Machine-learning estimates, not calculations

tetragonal YSi<sub>2</sub>(001) on top of stannite Ag<sub>2</sub>ZnSnS<sub>4</sub>(001) by surrogate r²SCAN+rVV10 (remark: this method failed a lab check: work of separation) => work of separation 1.1 J/m²
D03 Fe<sub>3</sub>Al(100) on top of orthorhombic CaAg(001) by surrogate r²SCAN+rVV10 => work of separation 2 J/m²
I4/mmm ZrAl3(001) on P42/m PdS(001) by surrogate r²SCAN+rVV10 (remark: this method failed a lab check: work of separation) => work of separation 2.7 J/m²
bcc Nb(100) on top of hexagonal Zr<sub>5</sub>Al<sub>3</sub>C(10-10) by surrogate r²SCAN+rVV10 => work of separation 3.5 J/m²
P63/mmc Nb2AlC(0001) on R-3m RbTmS2(0001) by surrogate r²SCAN+rVV10 (remark: this method failed a lab check: work of separation) => work of separation 0.5 J/m²
CsCl-type SmRh(111) on top of δ-Ni<sub>2</sub>Si(101) by surrogate r²SCAN+rVV10 => work of separation 3.5 J/m²
orthorhombic SrSi<sub>6</sub>N<sub>8</sub>(110) on top of monoclinic As<sub>2</sub>Te<sub>3</sub>(001) by surrogate r²SCAN+rVV10 => work of separation 1.3 J/m²
rhombohedral NiS(11-20) on top of L12 CuAu<sub>3</sub>(110) by surrogate r²SCAN+rVV10 => work of separation 1.7 J/m²
Fm-3m ThP(100) on I4/mmm Hf3Te2(001) by surrogate r²SCAN+rVV10 => work of separation 0.7 J/m²
film of Sr(001) on Sr-terminated SrMoO<sub>3</sub>(001) by surrogate r²SCAN+rVV10 (remark: this method has passed no lab check, and failed one on pairs that react) => work of separation 0.7 J/m²
film of Ba(110) on NiSi(111) by surrogate r²SCAN+rVV10 (remark: this method has passed no lab check, and failed one on pairs that react) => work of separation 2.1 J/m²
hexagonal NbN(10-10) on top of AlB2-type YSi<sub>2</sub>(10-11) by surrogate r²SCAN+rVV10 => work of separation 1.8 J/m²
P63/mmc AuSn(10-11) on F-43m ZnTe(100) by surrogate r²SCAN+rVV10 (remark: this method failed a lab check: work of separation) => work of separation 0.8 J/m²
hexagonal PdTe(10-10) on top of monoclinic V<sub>2</sub>Se<sub>9</sub>(110) by surrogate r²SCAN+rVV10 (remark: this method failed a lab check: work of separation) => work of separation 0.4 J/m²
P6/mmm HfB2(0001) on I4/mcm W2B(211) by surrogate r²SCAN+rVV10 => work of separation 6 J/m²
R-3c LaAlO3(11-20) on Fm-3m CaF2(110) by surrogate r²SCAN+rVV10 => work of separation 1.1 J/m²
cubic CoSi<sub>2</sub>(111) on top of monoclinic BiO<sub>2</sub>(111) by surrogate r²SCAN+rVV10 (remark: this method failed a lab check: work of separation) => work of separation 4 J/m²
Pnma SrIn2O4(001) on P-6m2 GaSe(0001) by surrogate r²SCAN+rVV10 => work of separation 0.4 J/m²
Fm-3m Be2C(111) on R-3 La4Ti3O12(0001) by surrogate r²SCAN+rVV10 => work of separation 1.7 J/m²
CuAu(101) on Zr-ended CaZrO3(010) (orthorhombic perovskite structure) by surrogate r²SCAN+rVV10 (remark: this method failed a lab check: a work of adhesion's change between two substrates) => work of separation 1.2 J/m²
PbFCl-type BaHCl(001) on top of cubic LiBr(100) by surrogate r²SCAN+rVV10 => work of separation 0.2 J/m²
sulvanite-type Cu<sub>3</sub>TaTe<sub>4</sub>(100) on top of orthorhombic SrHfO<sub>3</sub>(010) by surrogate r²SCAN+rVV10 => work of separation 0.9 J/m²
hexagonal Pt<sub>2</sub>Si<sub>3</sub>(0001) on top of tetragonal Ta<sub>2</sub>Si(211) by surrogate r²SCAN+rVV10 => work of separation 3.3 J/m²
orthorhombic ZrSi(001) on top of tetragonal Sr<sub>4</sub>As<sub>2</sub>O(001) by surrogate r²SCAN+rVV10 (remark: this method failed a lab check: work of separation) => work of separation 1.2 J/m²
cubic SrO(100) on top of cubic SrCl<sub>2</sub>(111) by surrogate r²SCAN+rVV10 => work of separation 0.3 J/m²
monoclinic Pt<sub>3</sub>Si(110) on top of orthorhombic SrCaSi(001) by surrogate r²SCAN+rVV10 (remark: this method failed a lab check: work of separation) => work of separation 2.6 J/m²
P63/mcm Ti5Si3(0001) on P63mc Ru7B3(0001) by surrogate r²SCAN+rVV10 => work of separation 5.3 J/m²
tetragonal TiSb<sub>2</sub>(101) on top of orthorhombic BaAu<sub>2</sub>P<sub>4</sub>(001) by surrogate r²SCAN+rVV10 (remark: this method failed a lab check: work of separation) => work of separation 1.7 J/m²
tetragonal SrO<sub>2</sub>(001) on top of cubic LiCl(100) by surrogate r²SCAN+rVV10 => work of separation 0.7 J/m²
Pm-3m Ni3Ge(110) on Im-3m Li(111) by surrogate r²SCAN+rVV10 => work of separation 2.8 J/m²
α-MoGe<sub>2</sub>(101) on top of cubic LiCl(100) by surrogate r²SCAN+rVV10 (remark: this method failed a lab check: work of separation) => work of separation 0.6 J/m²
Fm-3m Mg2Si(110) on Fd-3m ZnAl2O4(110) by surrogate r²SCAN+rVV10 => work of separation 1.4 J/m²